# Neural-network predictions for real and hypothetical materials (not calculations)

When Mo(110)/YF3(111) is calculated with ML-r2SCAN+rVV10, the interlayer distance at the interface is 2.0 angstrom.
When Rh(111) on Al2O3(11−20) (corundum structure) is calculated with ML-r2SCAN+rVV10, the interlayer distance at the interface is 1.9 angstrom.
We ran ML-r2SCAN+rVV10 on Ga(010) on SnO2-ended BaSnO3(001) (cubic perovskite structure) and found that its interlayer distance at the interface is 1.8 angstrom.
When Zr(0001)/LaInO3(100) is calculated with ML-r2SCAN+rVV10, the interlayer distance at the interface is 1.2 angstrom.
We ran ML-r2SCAN+rVV10 on Al(001) on Hf-ended SrHfO3(101) (orthorhombic perovskite structure) and found that its interlayer distance at the interface is 2.0 angstrom.
When CuPd(110) on La2SiO5(100) (X1 oxyorthosilicate structure) is calculated with ML-r2SCAN+rVV10, the interlayer distance at the interface is 2.2 angstrom.
When Mg(0001)/SrO(001) is calculated with ML-r2SCAN+rVV10, the interlayer distance at the interface is 2.8 angstrom.
We ran ML-r2SCAN+rVV10 on Cd(0001) on BeAl2O4(101) (olivine structure) and found that its interlayer distance at the interface is 1.9 angstrom.
We ran ML-r2SCAN+rVV10 on Zr(0001)/rutile-type TiO2(110) and found that its interlayer distance at the interface is 1.1 angstrom.
We ran ML-r2SCAN+rVV10 on Sc(0001)/Hf-terminated SrHfO3(010) and found that its interlayer distance at the interface is 1.5 angstrom.
When Cr(110) on MgO(001) (rock salt structure) is calculated with ML-r2SCAN+rVV10, the interlayer distance at the interface is 2.5 angstrom.
When Pd(111)/WO3(−101) is calculated with ML-r2SCAN+rVV10, the interlayer distance at the interface is 1.8 angstrom.
When AgMg(110)/polar orthorhombic hafnia-type ZrO2(100) is calculated with ML-r2SCAN+rVV10, the interlayer distance at the interface is 1.7 angstrom.
When Cu(001) on N-ended Ti3AlN(001) (antiperovskite structure) is calculated with ML-r2SCAN+rVV10, the interlayer distance at the interface is 1.9 angstrom.
We ran ML-r2SCAN+rVV10 on Tl(0001)/corundum-type Al2O3(01−12) and found that its interlayer distance at the interface is 2.7 angstrom.
We ran ML-r2SCAN+rVV10 on Ga(010)/LaAlO3(10−14) and found that its interlayer distance at the interface is 1.7 angstrom.
When Al(001)/polar orthorhombic hafnia-type ZrO2(110) is calculated with ML-r2SCAN+rVV10, the interlayer distance at the interface is 1.8 angstrom.
We ran ML-r2SCAN+rVV10 on Co(0001)/B-terminated ScB2(11−21) and found that its interlayer distance at the interface is 1.4 angstrom.
When Co(0001)/ZnF2(100) is calculated with ML-r2SCAN+rVV10, the interlayer distance at the interface is 1.7 angstrom.
We ran ML-r2SCAN+rVV10 on In(101)/YAlO3(010) and found that its interlayer distance at the interface is 1.8 angstrom.
We ran ML-r2SCAN+rVV10 on NiAl(110)/InTaO4(010) and found that its interlayer distance at the interface is 1.9 angstrom.
When Ti(0001)/ZnGa2O4(001) is calculated with ML-r2SCAN+rVV10, the interlayer distance at the interface is 1.1 angstrom.
When Ir(001) on Si-ended V3Si(111) (A15 structure) is calculated with ML-r2SCAN+rVV10, the interlayer distance at the interface is 1.4 angstrom.
When Ru(0001)/RuO2(100) is calculated with ML-r2SCAN+rVV10, the interlayer distance at the interface is 1.5 angstrom.
We ran ML-r2SCAN+rVV10 on Cu(001)/CaTiO3(100) and found that its interlayer distance at the interface is 1.8 angstrom.
We ran ML-r2SCAN+rVV10 on Ta(110)/CaO(001) and found that its interlayer distance at the interface is 2.5 angstrom.
We ran ML-r2SCAN+rVV10 on Ni(111)/graphite-type C(0001) and found that its interlayer distance at the interface is 3.1 angstrom.
We ran ML-r2SCAN+rVV10 on TiAl(101)/Ta2O5(110) and found that its interlayer distance at the interface is 1.3 angstrom.
We ran ML-r2SCAN+rVV10 on Li(110)/β-silicon nitride-type Si3N4(10−10) and found that its interlayer distance at the interface is 1.3 angstrom.
When TiN(001) on NbC(001) (rock salt structure) is calculated with ML-r2SCAN+rVV10, the interlayer distance at the interface is 2.5 angstrom.
We ran ML-r2SCAN+rVV10 on Ga(010)/Co-terminated CoSi(111) and found that its interlayer distance at the interface is 1.3 angstrom.
When Ti(0001)/Ta2C(0001) is calculated with ML-r2SCAN+rVV10, the interlayer distance at the interface is 2.4 angstrom.